ML-r2SCAN+rVV10 with HSE06 band edges gives the ML phosphorene/Ru(10-10) interface (remark: this method failed a lab check) an electron Schottky barrier of 0.58 eV.
ML-HSE06 hybrid DFT gives TaTi<sub>2</sub>La<sub>2</sub>RbO<sub>10</sub> (space group C2/m) an electronic dielectric constant of 4.07.
ML-HSEsol predicts that CdAl2Te4 (space group I-4) has an ε(0) of 9.4.
ML-r2SCAN meta-GGA predicts that ZnAlY<sub>2</sub>SiGe (space group P31m) has a bulk modulus B of 85 GPa.
ML-r2SCAN meta-GGA gives a (0 0 1)-oriented surface of HgZn<sub>2</sub>GeSe<sub>4</sub> (space group I-42m) a surface energy γ of 0.31 J m-2.
ML-RPBE gives the (102) surface of Fe5Ga3Ge2 (space group P4/mmm) an E<sub>ads</sub>(N) from RPBE of -0.20 eV.
ML-r2SCAN meta-GGA predicts that PtV2O6 (space group P42/mnm) has an ε(0) of 54.6.
ML-r2SCAN meta-GGA predicts that amorphous 65.4SiO<sub>2</sub>-25.8Ta<sub>2</sub>O<sub>5</sub>-8.8MgO (mol%) (remark: a learned potential made the glass) has a per-atom formation energy of -2.93 eV atom⁻¹.
ML-r2SCAN+rVV10 gives amorphous Al58Te42 (remark: a learned potential made the glass) a Young's modulus E of 45.2 GPa.
ML-r2SCAN+rVV10 predicts that SiC<sub>2</sub>N<sub>6</sub>H<sub>12</sub>F<sub>6</sub> (bis(guanidinium) hexafluorosilicate) (space group C2/m) has a hole eff. mass of 4.2 m_0.
ML-r2SCAN+rVV10 with HSE06 band edges gives ZnWO<sub>4</sub>(010) with a Pt<sub>3</sub>Sn(111) overlayer an electron Schottky barrier of 0.99 eV.
ML-r2SCAN meta-GGA gives KHgAlF6 (space group P-31c) an electron effective mass of 0.89 m_0.
ML-r2SCAN meta-GGA predicts that amorphous Co<sub>43</sub>B<sub>44</sub>Ta<sub>13</sub> (remark: a learned potential made the glass) has an energy of formation ΔE<sub>f</sub> of -0.15 eV atom⁻¹.
ML-r2SCAN meta-GGA predicts that crystalline TaZrC<sub>2</sub>/Al<sub>2</sub>O<sub>3</sub> (remark: a learned potential made the glass; this method failed a lab check) has an EWF of 3.80 eV.
ML-r2SCAN meta-GGA predicts that Co<sub>3</sub>V/Al<sub>2</sub>O<sub>3</sub> (remark: a learned potential made the glass) has a work of adhesion W<sub>ad</sub> for rigid separation of 2.02 J m-2.
ML-DFT (PBEsol) predicts that a (1 1 1)-oriented surface of Fe<sub>2</sub>GaAlSiB<sub>6</sub> (space group Cmmm) has a workfunction of 4.60 eV.